1. NaMg2Al2SbTe4 (C2/m): ML-DD-r²SCANH with spin-orbit coupling estimated E_gap 2.16 eV
2. CeIrGeO (P4/nmm): ML-HSE estimated E_gap 0.00 eV
3. Er6TcI10 (P-1): ML-HSE (remark: 4f levels left out) estimated E_gap 0.53 eV
4. CaSn3O4 (P-62c): ML-GW (G0W0 from r²SCAN) estimated E_gap 2.91 eV
5. CrGd2O6 (P-31m): ML-HSE estimated E_gap 1.60 eV
6. CsRb4Cl5 (Immm): ML-HSE estimated E_gap 6.20 eV
7. RbS2AtO8 (C2/m): ML-HSE estimated E_gap 4.10 eV
8. K3NaTl2Br6 (C2/m): ML-HSE estimated E_gap 4.35 eV
9. chromium sulfide chloride (CrSCl) (P21/m): ML-HSE estimated E_gap 2.21 eV
10. CsSb(PO4)2 (C2/m): ML-HSE estimated E_gap 5.03 eV
11. Ca5La3S8 (R-3m): ML-HSE estimated E_gap 0.00 eV
12. SrZrBSe3 (P63/m): ML-HSE estimated E_gap 0.00 eV
13. PdHf2O6 (R-3m): ML-DD-r²SCANH with spin-orbit coupling estimated E_gap 3.04 eV
14. Ga2SiS5 (C2221): ML-HSE estimated E_gap 3.09 eV
15. Ge2Si2IBr (P3m1): ML-HSE estimated E_gap 1.14 eV
16. RhSn12Ir2TaO32 (Fmmm): ML-HSE estimated E_gap 1.81 eV
17. KCeMoS4 (P21): ML-HSE estimated E_gap 1.28 eV
18. Sr8Ta3Al4SbO24 (C2): ML-HSE estimated E_gap 5.25 eV
19. Pb27CrSn8Te36 (Amm2): ML-HSE estimated E_gap 0.26 eV
20. CH4AlVO4 (Pca21): ML-HSE estimated E_gap 4.48 eV
21. C6H8CuIN2 (P21/c): ML-HSE estimated E_gap 2.80 eV
22. LaTiFeO5 (Pbcm): ML-HSE estimated E_gap 3.50 eV
23. GdCuGa6Zn8Se8S8 (Cm): ML-HSE estimated E_gap 1.71 eV
24. Sr2CaPd2O7 (I4/mmm): ML-HSE estimated E_gap 0.03 eV
25. Cs3ZnCu2 (P1): ML-HSE estimated E_gap 0.00 eV
26. Cs2RbPuCl6 (P21/c): ML-HSE estimated E_gap 3.80 eV
27. TlAg23Se8F8 (P1): ML-GW (G0W0 from HSE06) estimated E_gap 1.24 eV
28. Pd3Ir5Te (P-4m2): ML-HSE estimated E_gap 0.00 eV
29. SiN2 (Pa-3): ML-HSE estimated E_gap 6.69 eV
30. KSr3Ca4HgBi5 (C2/c): ML-HSE estimated E_gap 1.00 eV
31. La2Nb3Ga9SiO26 (Pmma): ML-HSE estimated E_gap 4.28 eV
32. TiCd(TaO4)2 (I-4m2): ML-HSE estimated E_gap 3.76 eV